Estimates, from a fitted model

# ML-estimated unit-cell parameter a [Å]; ML-estimated linear thermal expansion coefficient [10⁻⁶/K]
hexagonal AgSrY [P6₃/mmc, #194] is 7.60 18
tetragonal RbRu₂As₂ [I4/mmm, #139] is 4.105 21
cubic (NH₄)₂IrBr₆ [Fm3̄m, #225] is 9.02 32
cubic Er₄PdMg [F4̄3m, #216] is 13.86 14
cubic Ag₂KSb [Fm3̄m, #225] is 7.05 32
tetragonal Ce₃Mn₂N₆ [I4/mmm, #139] is 4.414 11
TmPdSi [P63mc] is 6.42 12
tetragonal RbP₂Ru₂ [I4/mmm, #139] is 4.029 17